These calculated values have been blurred a little, so none is exact

Formula  Symmetry  Case  Method  Remark  Result
4H-SiC  -  O in place of one C atom paired with a V_Si vacancy  approximate HSE06  -  0/-1 transition level relative to the CBM (downward) 0.91 eV
2H-WSe2  -  V_W defect as a nearest neighbour of substitutional Mo on the W site  approximate HSE06  -  0/-1 level below the conduction band minimum 0.82 eV
wurtzite GaN  P63mc  C substituting for N next to substitutional Fe on the Ga sublattice  approximate HSE06  C_N–Fe_Ga(+3) has rearranged away from the named sites  +3/0 level below the conduction band minimum 2.27 eV